tetragonal Nb<sub>5</sub>Te<sub>4</sub>(110) covered by orthorhombic NiSi(011) by ML-r²SCAN+rVV10 (remark: this method failed a lab check) → ideal work of separation 1.24 J m⁻²
tetragonal MoB(001) covered by hexagonal SrAg<sub>5</sub>(10-10) by ML-r²SCAN+rVV10 (remark: this method failed a lab check) → ideal work of separation 2.14 J m⁻²
tetragonal AlGaAs<sub>2</sub>(100) [zincblende (110)] covered by cubic Ta(110), fit 2 by ML-r²SCAN+rVV10 (remark: this method failed a lab check) → ideal work of separation 2.78 J m⁻²
cubic ZnSe(110) covered by cubic V<sub>3</sub>Si(100) by ML-r²SCAN+rVV10 (remark: this method failed a lab check) → ideal work of separation 2.00 J m⁻²